Surrogate-model predictions for real and hypothetical materials (not first-principles results):

| formula | method | remark | φ<sub>Bn</sub> [eV] |
|---|---|---|---|
| BeTe (001)/ZrRu interface | ML-r2SCAN with HSE06 band edges | this method failed a lab check | 1.72 |
| As (0001) contact to single-layer GaSe | ML-r2SCAN+rVV10 with HSE06 band edges | this method failed a lab check | 0.97 |